Surrogate-model predictions

Q: What does surrogate r2SCAN+rVV10 give for MgCu2(110) deposited on HfSi2(010)?
A: The work of interfacial separation is 3.41 J/m2.

Q: What does surrogate r2SCAN+rVV10 give for Nb3Te(100) deposited on ScB2(11-20)?
A: The work of interfacial separation is 4.25 J/m2.